Estimates for ideal, clean interfaces

compound	functional	remark	ideal work of separation (W_sep) [J m⁻²]
Fm-3m Li2S(110) on top of I4/mmm Ba2SnO4(001)	estimated r2SCAN+rVV10	-	0.7
F-43m GaAs(110) on top of I4/mmm Bi2O2Se(112)	estimated r2SCAN+rVV10	-	0.6
P63/mmc SrCuAs(10-12) on Fm-3m NaBr(110)	estimated r2SCAN+rVV10	-	0.8
Pm-3m CuAu3(111) on R-3 ZnPdF6(0001)	estimated r2SCAN+rVV10	this method failed a lab check: work of separation	1.4
Im-3m Nb(110) on top of P4/mmm BaNb4O6(100)	estimated r2SCAN+rVV10	-	3.3
Pm-3m BaZrO3(100) on Pnma CuSbS2(001)	estimated r2SCAN+rVV10	-	0.7
Pm-3n W(100) on Pm-3m HfIr3(100)	estimated r2SCAN+rVV10	-	6.3
Fm-3m Rh2P(110) on top of P-62m TaN(11-20)	estimated r2SCAN+rVV10	-	1.9